Estimates for ideal, clean interfaces

According to estimated r²SCAN+rVV10, cubic CoSi2 (110)/rhombohedral KYS2 (10-11) (remark: this method failed a lab check: work of separation) has a work of separation (WoS) of 0.8 J m⁻².
At the estimated r²SCAN+rVV10 level, bcc Li (110)/α-Ti3AlC2 (0001) shows a work of separation (WoS) of 1.93 J m⁻².
According to estimated r²SCAN+rVV10, cubic SrTl (110)/cubic MgPd (100) has a work of separation (WoS) of 2.32 J m⁻².
At the estimated r²SCAN+rVV10 level, Fm-3m Ir(100) on Pm-3m LaMg(100) shows a work of separation (WoS) of 4.67 J m⁻².
At the estimated r²SCAN+rVV10 level, orthorhombic Hf3AlN (010)/hexagonal ZrB2 (10-11) shows a work of separation (WoS) of 4.57 J m⁻².
According to estimated r²SCAN+rVV10, rhombohedral BaTiO3 (11-20)/hexagonal InGaO3 (11-20) has a work of separation (WoS) of 1.48 J m⁻².
At the estimated r²SCAN+rVV10 level, A15 Nb3Au (110)/half-Heusler VFeSb (110) (remark: this method failed a lab check: work of separation) shows a work of separation (WoS) of 4.02 J m⁻².
According to estimated r²SCAN+rVV10, Pm-3n Nb3Te(100) on Pmmn Cu3Al(001) has a work of separation (WoS) of 3.03 J m⁻².
At the estimated r²SCAN+rVV10 level, P63/mmc Dy(0001) on I4/mmm Gd2BiO2(101) shows a work of separation (WoS) of 2.06 J m⁻².
According to estimated r²SCAN+rVV10, fcc Cu (100)/orthorhombic P2O5 (100) (remark: this method failed a lab check: work of separation) has a work of separation (WoS) of 0.37 J m⁻².
According to estimated r²SCAN+rVV10, rhombohedral Bi (01-12)/monoclinic In2Ge2O7 (010) (remark: this method failed a lab check: work of separation) has a work of separation (WoS) of 0.8 J m⁻².
At the estimated r²SCAN+rVV10 level, orthorhombic NiSi (111)/zinc-blende ZnTe (100) (remark: this method failed a lab check: work of separation) shows a work of separation (WoS) of 1.36 J m⁻².
At the estimated r²SCAN+rVV10 level, Im-3m Ta(100) on R-3m TlSbTe2(10-14) (remark: this method failed a lab check: work of separation) shows a work of separation (WoS) of 2.98 J m⁻².
According to estimated r²SCAN+rVV10, hexagonal Be (0001)/tetragonal PaAs2 (001) has a work of separation (WoS) of 1.61 J m⁻².
At the estimated r²SCAN+rVV10 level, hexagonal TaSi2 (0001)/bcc Nb (100) shows a work of separation (WoS) of 4.4 J m⁻².
According to estimated r²SCAN+rVV10, cubic K2Pt (110)/cubic BaSnO3 (110) has a work of separation (WoS) of 1.31 J m⁻².
At the estimated r²SCAN+rVV10 level, I-42d CuAlTe2(110) on P63/mmc WSe2(0001) shows a work of separation (WoS) of 0.21 J m⁻².
According to estimated r²SCAN+rVV10, orthorhombic Y3Ge5 (011)/cubic KZnF3 (100) (remark: this method failed a lab check: work of separation) has a work of separation (WoS) of 1.44 J m⁻².
According to estimated r²SCAN+rVV10, LaAlO3 (10−14) with a Co (0001) overlayer (remark: this method failed a lab check: a work of adhesion's change between two substrates) has an interfacial cleavage energy of 1.36 J m⁻².
According to estimated r²SCAN+rVV10, orthorhombic BaBr2 (100)/cubic CsAu (110) has a work of separation (WoS) of 0.34 J m⁻².
At the estimated r²SCAN+rVV10 level, cubic BaNbO3 (111)/hexagonal NiAs (10-10) shows a work of separation (WoS) of 2.45 J m⁻².
According to estimated r²SCAN+rVV10, P63/mmc Zn(0001) on Fd-3m HfMo2(111) has a work of separation (WoS) of 3.53 J m⁻².
At the estimated r²SCAN+rVV10 level, Fd-3m ScNi2(111) on Im-3m Fe(111) shows a work of separation (WoS) of 3.95 J m⁻².
According to estimated r²SCAN+rVV10, B2 ErMg (110)/orthorhombic TcP3 (100) (remark: this method failed a lab check: work of separation) has a work of separation (WoS) of 3.17 J m⁻².
According to estimated r²SCAN+rVV10, Fm-3m HoS(100) on P42/nmc ZrO2(001) (remark: this method failed a lab check: work of separation) has a work of separation (WoS) of 1.28 J m⁻².
According to estimated r²SCAN+rVV10, hexagonal Mg (10-11)/tetragonal FeNi (001) has a work of separation (WoS) of 2.42 J m⁻².
At the estimated r²SCAN+rVV10 level, MAX-phase Zr2InN (0001)/fluorite-type PtIn2 (110) shows a work of separation (WoS) of 3.32 J m⁻².
According to estimated r²SCAN+rVV10, Pd(111) on SrO(110) (rock salt structure) (remark: this method failed a lab check: a work of adhesion's change between two substrates) has an interfacial cleavage energy of 1.57 J m⁻².
At the estimated r²SCAN+rVV10 level, fcc Co (111)/tetragonal BiOI (001) (remark: this method failed a lab check: work of separation) shows a work of separation (WoS) of 0.64 J m⁻².
At the estimated r²SCAN+rVV10 level, chalcopyrite AgGaTe2 (103)/monoclinic Ga4GeO8 (001) shows a work of separation (WoS) of 0.5 J m⁻².
At the estimated r²SCAN+rVV10 level, tetragonal Sn (100)/orthorhombic RbO (001) (remark: this method failed a lab check: work of separation) shows a work of separation (WoS) of 0.31 J m⁻².
At the estimated r²SCAN+rVV10 level, P4/mmm CoPt(101) on P-3m1 La2O3(0001) (remark: this method failed a lab check: work of separation) shows a work of separation (WoS) of 1.08 J m⁻².